* K2Ca4GeAu4S8 (space group I4/mmm): ML-DFT-HSE06 predicted least direct gap 2.1 eV
* Na2ZnGeS4 (space group I-4): ML-DFT-r2SCAN predicted least direct gap 3.2 eV
* Sr8Ag4As16Pd9Rh3 (space group P4/mmm): ML-DFT-r2SCAN rms Fermi velocity 4.5 ×10⁵ m/s
* Ca3Zn2Sn2 (space group Immm): ML-DFT-r2SCAN bulk over shear modulus 1.5
* BaSrPd4 (space group F-43m): ML-DFT-r2SCAN interband ε2 (1.25 eV) 24
* Be2AlSeSO (space group I-42d): ML-r²SCAN+rVV10 and r²SCAN largest longitudinal e 0.2 C/m²
* Pt3Sn4 (space group Fd-3m): ML-DFT-r2SCAN density 12 g/cm³
* VNbGe2As2 (space group P4mm): ML-DFT-r2SCAN formation energy with spin-orbit coupling -0.4 eV/atom